A fitted model's guesses for possibly hypothetical materials.

Compound  Space group  Functional  Electron band mass [m_0]
Ag2Cr2PbS6  C2/m  ML-DFT (r2SCAN)  1.59
Au6Ga3As4S12  P-1  ML-DFT (r2SCAN)  1.97
Rb3PaF8  I4/mmm  ML-DFT (r2SCAN)  46
CsRbBr2  P4/mmm  ML-r²SCAN+rVV10  0.37
CuPtPS2  Cmc21  ML-HSE06 + SOC  0.48
Ag2NiSiO4  P1  ML-DFT (r2SCAN)  0.57
In2GaF5  P2/c  ML-r²SCAN+rVV10  0.57
LiFeSe2  P42/mcm  ML-r²SCAN+rVV10  3.2
CsCuS2N8  P-3  ML-DFT (r2SCAN)  3.9
CsAgFeS2  Cmme  ML-DFT (r2SCAN)  4.5
Cs3Mg2SbO6  C2/m  ML-DFT (r2SCAN)  0.41
Na10Mg6In3BrO20  Pna21  ML-DFT (r2SCAN)  0.85
K6Rb12V4Fe6Mo2O25  Pc  ML-r²SCAN+U  3.9
Rb2ICl  R-3m  ML-r²SCAN+rVV10  0.39
HfZr3Co8O16  Cmmm  ML-r²SCAN+U  4.7
NaMgBeH5  C2/c  ML-DFT (r2SCAN)  0.60
SrCoNbO5  C2/c  ML-r²SCAN, without spin-orbit coupling, over all directions  9.3
(C6H4O2)(C6Br2F4)  P-1  ML-r²SCAN+rVV10  4.0
KHC4O4F2  Pbcm  ML-r²SCAN+rVV10  4.2
AcSn3Ge3As7S  C2/c  ML-r²SCAN+rVV10  0.32
KLi2SiF8  P-1  ML-DFT (r2SCAN)  13.6
Tm2Al2SiAgO9  R3m  ML-DFT (r2SCAN)  4.0
Sr3BePt2Pb3O12  R3  ML-r²SCAN+rVV10  1.12
MnV5BO12  Pm  ML-r²SCAN+U  7.7
K4RbTlBr6  R-3  ML-r²SCAN+rVV10  1.06
NaV2SbO8  C2/m  ML-DFT (r2SCAN)  2.37
lithium hafnium chloride  P-1  ML-r²SCAN+rVV10  3.3
KMgBr2Cl  P21/m  ML-r²SCAN+rVV10  0.37
MgCdSnO4  Imma  ML-DFT (r2SCAN)  0.275
Be3(BO3)2  R-3c  ML-DFT (r2SCAN)  0.68
Rb6Ra4HfUO12  C2/m  ML-r²SCAN+U  20.3
Li3Lu(BO3)2  P21/c  ML-DFT (r2SCAN)  0.62